Task: estimate the ML-r²SCAN result for ZnMo2O7 (space group P21/c, #14).
Answer: ε∞ (r2SCAN) 3.3

Q: What does ML-r²SCAN give for Ca2Sn3O8 (space group C2/m)?
A: The ε∞ (r2SCAN) is 3.4.

Task: estimate the ML-HSE06 result for N24H20BNa (space group I-42m, #121).
Answer: ε∞ 2.4

Task: estimate the ML-r2SCAN+U and HSE06 result for TiCO3 (space group C2/m).
Answer: ε∞ 4.2

Task: estimate the ML-r2SCAN+U and HSE06 result for WAlF6 (space group R-3, #148).
Answer: ε∞ 2.2

Q: What does ML-HSE06 give for TeOF4 (space group R3m)?
A: The ε∞ is 2.1.

Q: What does ML-r²SCAN give for ZnAl4As4S (space group R3m, #160)?
A: The ε∞ is 7.7.

Q: What does ML-HSE06, on the structure from r2SCAN give for Eu2Be3W2O12 (space group I41/acd)?
A: The ε∞ is 4.2.

Task: estimate the ML-r2SCAN and r2SCAN+rVV10 result for Li2HgGeO4 (space group P-1, #2).
Answer: ε∞ 3.7

Q: What does ML-r²SCAN give for Bi2ZnO4 (space group C2/m, #12)?
A: The ε∞ (r2SCAN) is 5.5.

Task: estimate the ML-r²SCAN result for SrBi4O9 (space group P2/c).
Answer: ε∞ (r2SCAN) 5.6

Task: estimate the ML-HSE06 result for NaAcSe2 (space group R-3m, #166).
Answer: ε∞ 5.0